Estimates, from a fitted model

Each compound, then its ML-estimated band gap energy [eV]
CeRbS$_{4}$: 2.09
Cs$_{2}$NaV$_{0.9}$Cr$_{0.1}$Cl$_{6}$: 2.63
BaZr$_{1.1}$Bi$_{0.0001}$O$_{2.8999}$ (No. 221): 4.68
Fe(NWS)$_{2}$: 1.13
La$_{0.74}$Gd$_{0.26}$H$_{3}$: 2.06
GdScTi$_{2}$FeO$_{8}$: 1.63
V2Fe3Ge3O12: 1.99
TlMnAsS$_{3}$: 2.00